Estimated by a model fitted to DFT

wurtzite GaN (P63mc), O on N's site next to interstitial Cl | ML-estimated HSE06 | binding energy (positive if they attract) (between neutral defects) 1.93 eV
SiC (F-43m), interstitial W atoms [+2], 3C | surrogate r2SCAN | activation energy for migration 1.92 eV
zinc-blende SiGe (F-43m), P on the Ge site next to an extra, interstitial Cu atom, an ordered alloy | surrogate HSE06 (remark: shallow levels aren't counted) | energy of the +2/0 transition above the valence band top 0.5 eV
zinc-blende InP, Al_In-O_P complex | ML-estimated HSE06 | reaction energy gain for Al_In(0) + O_P(0) → Al_In–O_P(0) 0.2 eV
ZrSiO4 (I41/amd), lanthanum at a zirconium site paired with sodium at a silicon site | ML-HSE06 | binding energy (attraction positive) for La_Zr(-1) + Na_Si(-3) → La_Zr–Na_Si(-4) -0.74 eV
bixbyite In2O3, Ag on In's site next to B on In's site | ML-estimated HSE06 | binding energy of the pair in charge state -1 0.55 eV
zinc-blende GaAs (F-43m), substitutional C on the As site directly beside the H_i defect | surrogate HSE06 | binding energy at E_F = mid-gap 1.36 eV
rhombohedral LaAlO3 (R-3c), first-neighbour pair formed by W substituting for La and C on the Al sublattice | surrogate HSE06 | charge-neutral pair binding energy 1.43 eV
α-Al2O3, Sc_Al-Zr_Al pair | ML-estimated HSE06 (remark: shallow levels aren't counted) | +1/0 charge-state transition energy above the VBM 5.87 eV
zinc-blende AlAs, Ca on the Al sublattice in the first coordination shell of Sr at a site normally held by Al | estimated HSE06 | binding energy (positive if they attract) (Ca_Al(-1) + Sr_Al(0) → Ca_Al–Sr_Al(-1)) 0.13 eV
orthorhombic Si2N2O, vacancy of N next to interstitial H | estimated HSE06 | binding energy associated with v_N(-1) + H_i(-1) → v_N–H_i(-2) 0.38 eV
diamond (C), extra O atom between lattice sites in the first coordination shell of an extra F atom between lattice sites | ML-estimated HSE06 | binding energy (positive if they attract) (F_i(-1) + O_i(0) → F_i–O_i(-1)) 1.19 eV
wurtzite AlN, As on N's site next to Se on N's site | estimated HSE06 (remark: shallow levels aren't counted) | (+3/+2) level measured from the valence band maximum 0.35 eV
hexagonal La2O3, interstitial Co next to interstitial O | ML-HSE06 (remark: shallow levels aren't counted) | energy of the +2/+1 transition below the conduction band bottom 3.46 eV
diamond cubic Si, interstitial Fe atom with Zn occupying one Si site as its nearest neighbour | surrogate HSE06 | binding energy with the Fermi level at mid-gap 1.3 eV
monoclinic Ga2O3, Ag_Ga-Ti_Ga complex | surrogate HSE06 | binding energy (attraction positive) for Ag_Ga(0) + Ti_Ga(+1) → Ag_Ga–Ti_Ga(+1) 0.29 eV
zinc-blende GaP (F-43m), single Te atom replacing P adjacent to Ba substituting for Ga | ML-predicted HSE06 (remark: shallow levels aren't counted) | +1/0 thermodynamic level (from VBM) 0.25 eV
rock-salt MgO, nearest-neighbor pair of a Li_i interstitial and a boron atom occupying a magnesium site | ML-predicted HSE06 | complex binding energy for total charge -1 2.12 eV
zinc-blende ZnS, one Al atom in place of a host Zn atom adjacent to substitutional Re on the Zn site | ML-predicted HSE06 | reaction energy gain for Al_Zn(+1) + Re_Zn(-1) → Al_Zn–Re_Zn(0) 0.54 eV
monoclinic HfO2 (P21/c), first-neighbour pair formed by substitutional In on the Hf site and substitutional C on the Hf site | surrogate HSE06 | reaction energy gain for C_Hf(0) + In_Hf(-1) → C_Hf–In_Hf(-1) 0.39 eV
cubic CeO2, single Na atom replacing Ce directly beside one Cl atom in an interstitial position | ML-estimated HSE06 (remark: shallow levels aren't counted) | +1/0 thermodynamic level (from VBM) 0.74 eV
Hf0.5Zr0.5O2 in hafnia's polar orthorhombic form, with Hf and Zr in alternate (001) planes, S on the O site beside C in place of one Hf atom | ML-predicted HSE06 (remark: shallow levels aren't counted) | ε(+2/0) above the valence band maximum 2.32 eV
tetragonal SrTiO3 (I4/mcm), nearest-neighbour configuration of the Y-on-Ti substitution and substitutional Na on the Ti site | ML-HSE06 | fixed-charge binding energy (q = 0) 0.33 eV
crystalline InGaZnO4, with Ga and Zn ordered in rows, substitutional P on the Ga site as a nearest neighbour of the Zn_Ga substitutional defect | surrogate HSE06 | binding energy of the pair in charge state +1 0.92 eV